Properties predicted by machine learning (not first-principles results)

crystal  theory  unrelaxed work of separation [J/m²]
monolayer ZrSe2 on Pt3Sn(111)  ML-r2SCAN+rVV10  1.0
Al(110)/ML Bi2Se3 junction  ML-r2SCAN+rVV10  1.1
Bi(01-12)/ML HfS2 junction  ML-r2SCAN+rVV10  0.3
ZrC(100)/ML HfSe2 junction  ML-r2SCAN+rVV10  0.7